These calculated values have been blurred a little, so none is exact.

Turning to interstitial manganese diffusion in ZrO2 (P2_1/c, #14, monoclinic, q=+2, unpaired electrons: 3) (remark: If the spin changes on the way, to 5 unpaired electrons, the barrier in r2SCAN could be as low as 2.84 eV; If the spin changes on the way, to 5 unpaired electrons, the barrier in HSE06 could be as low as 2.46 eV), the approximate r2SCAN meta-GGA E_m along [1 0 1] amounts to about 3.02 eV.
For an aluminum vacancy adjacent to a zirconium dopant on an aluminum site (VAl–ZrAl) in wurtzite AlN (remark: v_Al can rearrange into a lower defect), the approximate HSE06 hybrid DFT association energy (positive = bound) for neutral pair from neutral constituents is 4.25 eV.
As for nitrogen in an interstitial position adjacent to antisite carbon on the silicon sublattice (N_i–C_Si) in 4H-SiC (remark: C_Si–N_i(0) can rearrange into a lower defect; C_Si–N_i can rearrange into a lower defect; N_i can rearrange into a lower defect), the association energy (positive = bound) for neutral pair from neutral constituents with approximate HSE06 hybrid DFT comes out at about 1.87 eV.
The table lists the approximate HSE06 hybrid DFT association energy (positive = bound) for P_Si• + P_Si• -> (P_Si–P_Si)•• for a phosphorus dopant on a silicon site adjacent to a phosphorus dopant on a silicon site (PSi–PSi) in 4H-SiC as -0.55 eV.
In the approximate HSE06 hybrid DFT description of V_O-mediated F_O diffusion in La2O3 (P-3m1, #164, hexagonal, q=+3) (remark: The guest and the vacancy have formal charges of one sign, so they may repel, and be kept together only by the definition), the migration energy in the (0 0 1) plane is 0.57 eV.
Approximate r²SCAN (VASP, on a learned potential's structure, coarse mesh) predicts the segregation energy per defect for a Σ9(221) boundary in iridium with one sulfur atom in each of interstices 1 and 2 to be -2.7 eV.
Estimated association energy (positive = bound) for E_F at the VBM for a lithium dopant on a beryllium site adjacent to a lithium dopant on a beryllium site (LiBe–LiBe) in bromellite (BeO) (approximate HSE06 hybrid DFT): 0.6 eV.
Using approximate HSE06 hybrid DFT, we find that the ΔE_seg (In0.5Ga0.5As bulk → interface) for B substituting for Ga or In at the In0.5Ga0.5As/InP(001) interface (1.43·10¹⁴ at./cm²) is about -0.15 eV.
The approximate HSE06 hybrid DFT data give the association energy (positive = bound) for neutral pair from neutral constituents for Te on As's site next to interstitial H in zinc-blende AlAs (F-43m) as 2.11 eV.
The approximate r2SCAN meta-GGA E_seg,min for Zn in Pt at 650 K is 0.02 eV.
Next is MnSi on AlN(000-1) (remark: this method failed its lab check), where approximate r²SCAN with HSE06 band edges puts the hole Schottky barrier at 2.69 eV.
Turning to Ge substituting for Al or In at the In0.5Al0.5As/InP(001) interface (1.43·10¹⁴ at./cm²), the approximate r2SCAN meta-GGA dopant energy on the Al sublattice deep inside In0.5Al0.5As, relative to the primary interface site amounts to about 0.0 eV.
At the approximate HSE06 hybrid DFT level, the ΔE_seg (GaAs bulk → interface) for Sb incorporated on the As sublattice at the Al0.25Ga0.75As-on-GaAs(001) interface (1.56·10¹⁴ at./cm²) is 0.07 eV.
